Approximate values: calculated results with some random noise added.

Evaluating the three-dimensional migration energy for vacancy-assisted diffusion of substitutional nitrogen on phosphorus sites in zinc-blende indium phosphide (charge state +1) with approximate DFT (r2SCAN) gives 2.60 eV.
Method: approximate DFT (r2SCAN); property: highest saddle-point energy for solute jumps; structure: vacancy-assisted diffusion of substitutional chlorine on oxygen sites in θ-alumina (charge state +3); value: 1.45 eV.
Evaluating the average segregation energy per defect for a Σ3(112) grain boundary in Mo with S for its roomy atom and S for its tight atom with approximate LDA (VASP, on a learned potential's structure, mesh ang: 32) gives -1.19 eV.
At the approximate dielectric-dependent hybrid + spin-orbit coupling level, the conduction band offset of AgTa0.75Sb0.25O3 with respect to KTaO3 for a KTaO3/AgSb0.25Ta0.75O3 heterostructure, coherently strained to (001)-oriented AgTa0.75Sb0.25O3 (remark: this method failed a lab check: barrier for electrons) is about 0.27 eV.
Based on approximate hybrid DFT (HSE06), the binding energy for neutral pair from neutral constituents (> 0 is attractive) for the V_Cu–V_Cu pair in cuprite (cuprous oxide) (remark: the host may rearrange around v_Cu(0)) is estimated at 0.2 eV.
When the C_Si–P_Si pair in beta-silicon nitride (P6_3/m) is treated with approximate hybrid DFT (HSE06), the binding energy for neutral pair from neutral constituents (> 0 is attractive) is about 2.19 eV.
For Si migration by the vacancy mechanism in Cu (Fm-3m, fcc, on Cu's site, paired with a vacancy of Cu), approximate DFT (r2SCAN) gives the impurity-vacancy binding energy (positive for attraction) as 0.08 eV.
